crystal; theory; remark; Φ_Bn [eV]
Fm-3m HfB12(110) on I41/a SrAu2O4(110); ML-r2SCAN+rVV10 with HSE06 band edges; this method failed a lab check; 1.26
Fm-3m TaC(100) on F-43m InP(110); ML-r2SCAN+rVV10 with HSE06 band edges; this method failed a lab check; 0.45
AlTaO4(001) with a SrPd5(10-10) overlayer, coincidence cell 2; ML-r2SCAN+rVV10 with HSE06 band edges; this method failed a lab check; 0.78
Si2N2O(010) with a Cu3Sn(021) overlayer, coincidence cell 3; ML-r2SCAN+rVV10 with HSE06 band edges; this method failed a lab check; 4.39
Pm-3m LaZn(110) on P21/c ZnAs2(100); ML-r2SCAN+rVV10 with HSE06 band edges; this method failed a lab check; 0.34
AuB7(011) [Imma] with a Mo2N(101) overlayer; ML-r2SCAN+rVV10 with HSE06 band edges; this method failed a lab check; 0.82
trigonal Si3N4(10-10) with a MgAg(100) overlayer; ML-r2SCAN+rVV10 with HSE06 band edges; this method failed a lab check; 3.47
Dy2O2Te(101) with a RuAl(110) overlayer; ML-r2SCAN+rVV10 with HSE06 band edges; "this method failed a lab check; 4f levels left out"; 0.79
InSe(0001) [P6_3/mmc] with an AuSn(0001) overlayer; ML-r2SCAN+rVV10 with HSE06 band edges; this method failed a lab check; -0.17
RbNdO2(0001) with a hexagonal La(0001) overlayer; ML-r2SCAN+rVV10 with HSE06 band edges; "this method failed a lab check; 4f levels left out"; 4.18
I4/mmm WSi2(001) on I41/a AgTcO4(001); ML-r2SCAN+rVV10 with HSE06 band edges; this method failed a lab check; 0.20
I4/mmm MoSi2(001) on Pnma CaTiO3(001); ML-r2SCAN+rVV10 with HSE06 band edges; this method failed a lab check; 0.21
rhombohedral Al2O3(01-12) with a V2GaC(0001) overlayer; ML-r2SCAN+rVV10 with HSE06 band edges; this method failed a lab check; 3.39
BaSnO3(110) with a Ti5Te4(110) overlayer; ML-r2SCAN+rVV10 with HSE06 band edges; this method failed a lab check; -0.54
AlGa3N4(010) [wurtzite (11-20)] with a Pt2Si(112) overlayer; ML-r2SCAN+rVV10 with HSE06 band edges; this method failed a lab check; 1.64
P2O5(100) with a Ti(10-11) overlayer; ML-r2SCAN+rVV10 with HSE06 band edges; this method failed a lab check; 2.04
BiFeO3(11-20) with a NbAs(001) overlayer; ML-r2SCAN+rVV10 with HSE06 band edges; this method failed a lab check; 1.20
AlSb(111)A with a Cu2SnTe3(121) overlayer, coincidence cell 3; ML-r2SCAN+rVV10 with HSE06 band edges; this method failed a lab check; 1.03
ZnAl2O4(110) with a HfRu(110) overlayer, coincidence cell 4; ML-r2SCAN+rVV10 with HSE06 band edges; this method failed a lab check; 2.18
Cu2HgSiTe4(001) with a TiO(20-1) overlayer; ML-r2SCAN+rVV10 with HSE06 band edges; this method failed a lab check; 0.30
Fd-3m ScNi2(100) on Fm-3m PbSe(100); ML-r2SCAN+rVV10 with HSE06 band edges; this method failed a lab check; -0.10
InNbO4(010) with a CoSi2(110) overlayer; ML-r2SCAN+rVV10 with HSE06 band edges; this method failed a lab check; 0.98
HfO2(010) [Pbca] with a TaAs(103) overlayer, coincidence cell 2; ML-r2SCAN+rVV10 with HSE06 band edges; this method failed a lab check; 1.68
InAs(110) with an AuSn4(001) overlayer, coincidence cell 2; ML-r2SCAN+rVV10 with HSE06 band edges; this method failed a lab check; -0.25
hexagonal ZnS(10-10) [4H polytype] with a TiN(100) overlayer; ML-r2SCAN+rVV10 with HSE06 band edges; this method failed a lab check; 0.95
Ag2GeS3(100) with a TaN(10-11) [P-62m] overlayer; ML-r2SCAN+rVV10 with HSE06 band edges; this method failed a lab check; 0.50
BiAlO3(11-20) with a ThN(100) overlayer; ML-r2SCAN+rVV10 with HSE06 band edges; this method failed a lab check; 0.57
P63/mmc Mg(0001) on Pbam Ca2SnO4(010); ML-r2SCAN+rVV10 with HSE06 band edges; this method failed a lab check; 0.44
cubic CdSe(110) with a TiSe2(0001) overlayer; ML-r2SCAN+rVV10 with HSE06 band edges; this method failed a lab check; 0.69
DyCl3(010) with a Ta2GaC(0001) overlayer; ML-r2SCAN+rVV10 with HSE06 band edges; "this method failed a lab check; 4f levels left out"; 0.46
AgLaOS(102) with a LiPd(10-11) overlayer; ML-r2SCAN+rVV10 with HSE06 band edges; this method failed a lab check; 0.60
YCrO3(100) with a cubic TaN(100) overlayer; ML-r2SCAN+rVV10 with HSE06 band edges; this method failed a lab check; 1.53